- Ir2S3 in Pbcn, #60, aluminum incorporated on the iridium sublattice: ML-HSE06 (remark: further charges may be stable) (-1/0) thermodynamic transition level above the valence band edge 1.58 eV
- C10H18N2O7Zn(010) surface in P-1, #2, from the bulk band edges: ML-r2SCAN+rVV10 VBM depth below vacuum 6.05 eV
- GaNaSe2 in Pbam, #55: ML-r2SCAN+rVV10 enthalpy of formation -0.99 eV atom⁻¹
- NdHSe in P-6m2, #187: ML-r2SCAN electron effective mass 0.33 m₀